compound & space group & case & functional & remark & result \\
\hline
GaInN2 & I-42d & H_i center, in the growth that favours it most & ML-r2SCAN with HSE06 band edges & further charges may be stable & defect formation enthalpy with the Fermi energy at midgap 0.53 eV \\
BaNa2Cd2Si2Se6 & C2 & interstitial Mg & an ML model of the study of a defect (r2SCAN+rVV10, against HSE06's band edges) & further charges may be stable & mid-gap defect formation energy in the most favourable chemical-potential limit 1.88 eV \\
AlMg2CuTe4 & I-4 & H_i center & an ML model of the study of a defect (r2SCAN+rVV10, against HSE06's band edges) & further charges may be stable & mid-gap defect formation energy in the most favourable chemical-potential limit 1.51 eV \\
Ta2MgO6 & P42/mnm & Mo_Ta center, in the growth that favours it most & ML-r2SCAN with HSE06 band edges & further charges may be stable & defect formation enthalpy with the Fermi energy at midgap -0.01 eV \\
Sc2GeS5 & P63/mmc & Ge_S center, in the growth that favours it most & ML-r2SCAN+rVV10 with HSE06 band edges & further charges may be stable & defect formation enthalpy with the Fermi energy at midgap 1.64 eV \\
HgMgSe2 & P-4m2 & Li_Hg center, in the growth that favours it most & ML-r2SCAN+rVV10 with HSE06 band edges & further charges may be stable & defect formation enthalpy with the Fermi energy at midgap 0.37 eV \\
Ba4O9P2 & P21/c & Ba_i center, in the growth that favours it most & ML-r2SCAN with HSE06 band edges & further charges may be stable & defect formation enthalpy with the Fermi energy at midgap 2.45 eV \\
In7AlAs8 & F-43m & interstitial S & an ML model of the study of a defect (r2SCAN+rVV10, against HSE06's band edges) & further charges may be stable & mid-gap defect formation energy in the most favourable chemical-potential limit 2.13 eV \\
Cu3LiRb4F12 & Cmc21 & F_i center, in the growth that favours it most & ML-r2SCAN with HSE06 band edges & further charges may be stable & defect formation enthalpy with the Fermi energy at midgap 1.09 eV \\
SnMgAsP & I212121 & Hg_As center, in the growth that favours it most & ML-r2SCAN+rVV10 with HSE06 band edges & further charges may be stable & defect formation enthalpy with the Fermi energy at midgap 1.89 eV \\
Ga2In4Sr3As6 & P63mc & Y_Sr center, in the growth that favours it most & ML-r2SCAN with HSE06 band edges & further charges may be stable & defect formation enthalpy with the Fermi energy at midgap 0.78 eV \\
Tl3BSe3 & P21/m & Si on B's site, in the growth that favours it most & ML-r2SCAN+rVV10 with HSE06 band edges & further charges may be stable & defect formation enthalpy with the Fermi energy at midgap 1.29 eV \\
BaMg3(CO3)4 & R32 & Rb on Ba's site, in the growth that favours it most & ML-r2SCAN with HSE06 band edges & further charges may be stable & defect formation enthalpy with the Fermi energy at midgap -1.09 eV \\
Nb2SrO4 & Pbcm & S_O center, in the growth that favours it most & ML-r2SCAN with HSE06 band edges & further charges may be stable & defect formation enthalpy with the Fermi energy at midgap 1.02 eV \\
PtMgLa2O6 & P21/c & Li_Mg center, in the growth that favours it most & ML-r2SCAN with HSE06 band edges & further charges may be stable & defect formation enthalpy with the Fermi energy at midgap -0.79 eV \\
Al2CdS4 & I-4 & Al_i center, in the growth that favours it most & ML-r2SCAN+rVV10 with HSE06 band edges & further charges may be stable & defect formation enthalpy with the Fermi energy at midgap 1.94 eV \\
Zn4TeS3 & R3m & Pb_Te center, in the growth that favours it most & ML-r2SCAN with HSE06 band edges & further charges may be stable & defect formation enthalpy with the Fermi energy at midgap 1.65 eV \\
Y2Sr2NaAsS4 & C2/m & Ca_Na center, in the growth that favours it most & ML-r2SCAN with HSE06 band edges & further charges may be stable & defect formation enthalpy with the Fermi energy at midgap -0.58 eV \\
In4GeS4 & Pa-3 & Cl_S center & an ML model of the study of a defect (r2SCAN, against HSE06's band edges, with one trapped carrier's self-interaction removed) & further charges may be stable & mid-gap defect formation energy in the most favourable chemical-potential limit -0.13 eV \\
Y2SrSi3O10 & P-1 & Zn_i center, in the growth that favours it most & ML-r2SCAN with HSE06 band edges & further charges may be stable & defect formation enthalpy with the Fermi energy at midgap 2.14 eV \\
Mo2MgO7 & P21/c & Na_i center & an ML model of the study of a defect (r2SCAN, against HSE06's band edges, with one trapped carrier's self-interaction removed) & further charges may be stable & mid-gap defect formation energy in the most favourable chemical-potential limit -0.07 eV \\
Ag2ZnMgSe3 & I-42d & Li_Zn center, in the growth that favours it most & ML-r2SCAN+rVV10 with HSE06 band edges & further charges may be stable & defect formation enthalpy with the Fermi energy at midgap 0.10 eV \\
γ-Ta2Ba4O9 & P63/m & Ti_Ta center, in the growth that favours it most & ML-r2SCAN with HSE06 band edges & further charges may be stable & defect formation enthalpy with the Fermi energy at midgap 0.04 eV \\
NbYO4 & C2/c & Cl_i center & an ML model of the study of a defect (r2SCAN, against HSE06's band edges) & further charges may be stable & mid-gap defect formation energy in the most favourable chemical-potential limit 5.00 eV \\
SnSr2S4 & Ama2 & Sn_S center, in the growth that favours it most & ML-r2SCAN+rVV10 with HSE06 band edges & further charges may be stable & defect formation enthalpy with the Fermi energy at midgap 2.49 eV \\
C32H40N2S2 & P-1 & C vacancy, in the growth that favours it most & ML-r2SCAN with HSE06 band edges & further charges may be stable & defect formation enthalpy with the Fermi energy at midgap 0.37 eV \\
Al2InP3 & Cc & H_i center & an ML model of the study of a defect (r2SCAN, against HSE06's band edges) & further charges may be stable & mid-gap defect formation energy in the most favourable chemical-potential limit 1.91 eV \\
GaAgSeS & Cc & Si_Ga center & an ML model of the study of a defect (r2SCAN+rVV10, against HSE06's band edges) & further charges may be stable & mid-gap defect formation energy in the most favourable chemical-potential limit 0.51 eV \\
Ag2In2TeSe3 & C2 & interstitial H, in the growth that favours it most & ML-r2SCAN+rVV10 with HSE06 band edges & further charges may be stable & defect formation enthalpy with the Fermi energy at midgap 1.31 eV \\
SnBaN2 & R-3m & Va_N center, in the growth that favours it most & ML-r2SCAN with HSE06 band edges & further charges may be stable & defect formation enthalpy with the Fermi energy at midgap 0.26 eV \\
GaYCaGeO6 & I41/a & C_O center, in the growth that favours it most & ML-r2SCAN+rVV10 with HSE06 band edges & further charges may be stable & defect formation enthalpy with the Fermi energy at midgap 4.76 eV \\
ZnO & F-43m & F on O's site, in the growth that favours it most & ML-r2SCAN with HSE06 band edges & further charges may be stable & defect formation enthalpy with the Fermi energy at midgap -0.76 eV \\